Surrogate-model predictions

HfN(100) on top of MgGeAs2(100) by ML-estimated r²SCAN+rVV10 (remark: this method failed a lab check: work of separation) -> work of separation 1.86 J/m²
Pt2Si(100) on top of Mg(10-11) by ML-estimated r²SCAN+rVV10 -> work of separation 2.83 J/m²